# Values estimated by a neural network for possibly hypothetical materials (not calculations)

formula	method	remark	n-SBH [eV]
Fm-3m Ag(110) on F-43m Li2AgSb(110)	ML-r2SCAN+rVV10 with HSE06 band edges	this method failed a lab check	0.98
Ti3AlN (110) [Pm-3m]/SrBi2Ta2O9 (110) [Cmc21]	ML-r2SCAN+rVV10 with HSE06 band edges	this method failed a lab check	0.32